# Neural-network predictions for known or invented materials (not simulated directly)

Calculations on a-(SiO2)0.802(Y2O3)0.168(Ta2O5)0.03 with an ML model of a learned potential yield a density of 3.32 g/cm³.
Calculations on a-S50Ge40Sb10 with an ML model of a learned potential yield a density of 3.71 g/cm³.
With an ML model of a learned potential, we obtain for amorphous As27Te10Ge16S47 a density of 3.39 g/cm³.
With an ML model of a learned potential, we obtain for a-Ga0.78La0.22O1.02N0.32 a density of 4.91 g/cm³.
Calculations on a-Si21Te79 (at.%) with an ML model of a learned potential yield a density of 4.80 g/cm³.
With an ML model of a learned potential, we obtain for a-As53Se18S29 (at.%) a density of 3.68 g/cm³.
With an ML model of a learned potential, we obtain for a-SiO2–Y2O3 (96.4 mol% SiO2, 3.6 mol% Y2O3) a density of 2.35 g/cm³.
With an ML model of a learned potential, we obtain for a-Ga16As28Se18S38 (at.%) a density of 3.70 g/cm³.
Calculations on amorphous Ge80Y20 oxynitride with 27% N with an ML model of a learned potential yield a density of 4.23 g/cm³.
With an ML model of a learned potential, we obtain for a-Si0.81Sc0.12Al0.07O1.43N0.31 a density of 2.55 g/cm³.
Calculations on Ga₂₅.₃Al₁₅.₃Y₃.₁O₃₈.₃N₁₈ glass with an ML model of a learned potential yield a density of 4.03 g/cm³.
With an ML model of a learned potential, we obtain for amorphous Si84Al12Sc4 oxide a density of 2.26 g/cm³.
Calculations on a-(SiO2)0.64(SrO)0.36 with an ML model of a learned potential yield a density of 3.15 g/cm³.
Calculations on a-(SrO)0.769(SiO2)0.205(Sc2O3)0.026 with an ML model of a learned potential yield a density of 4.10 g/cm³.
Calculations on Si₂₃.₂Al₉.₅Y₅.₃O₄₈.₃N₁₃.₆ glass with an ML model of a learned potential yield a density of 3.02 g/cm³.
Calculations on a-Si0.59Zr0.23Ti0.18O1.43N0.38 with an ML model of a learned potential yield a density of 3.32 g/cm³.
With an ML model of a learned potential, we obtain for amorphous Ta69Si18Sc13 oxide a density of 5.68 g/cm³.
Calculations on amorphous Sb18Se14Ga8Te60 with an ML model of a learned potential yield a density of 5.69 g/cm³.
With an ML model of a learned potential, we obtain for amorphous Sb46W36La18 oxide a density of 5.12 g/cm³.
Calculations on a-(SiO2)0.66(MgO)0.21(SrO)0.13 with an ML model of a learned potential yield a density of 2.70 g/cm³.
Calculations on a-Ge61Te10Se29 (at.%) with an ML model of a learned potential yield a density of 4.85 g/cm³.
With an ML model of a learned potential, we obtain for amorphous Sb22Ga13S54Se11 a density of 3.98 g/cm³.
Calculations on a-(SiO2)0.795(Sc2O3)0.205 with an ML model of a learned potential yield a density of 2.63 g/cm³.
With an ML model of a learned potential, we obtain for amorphous As13Ge20S67 a density of 2.53 g/cm³.
Calculations on amorphous Si60Sc24Ta16 oxynitride with 21% N with an ML model of a learned potential yield a density of 3.72 g/cm³.
With an ML model of a learned potential, we obtain for amorphous Mg45Ru43Si12 oxide a density of 3.88 g/cm³.
Calculations on a-Si6As48Se46 (at.%) with an ML model of a learned potential yield a density of 4.09 g/cm³.
Calculations on a-Ge7As31Se62 (at.%) with an ML model of a learned potential yield a density of 4.15 g/cm³.
With an ML model of a learned potential, we obtain for a-Si0.41Sc0.37Y0.22O1.14N0.38 a density of 3.74 g/cm³.
Calculations on amorphous Ge22Te53Se25 with an ML model of a learned potential yield a density of 4.93 g/cm³.
Calculations on a-Ga15As20Sb32Se33 (at.%) with an ML model of a learned potential yield a density of 5.31 g/cm³.
Calculations on a-Si0.79La0.21O1.11N0.52 with an ML model of a learned potential yield a density of 3.54 g/cm³.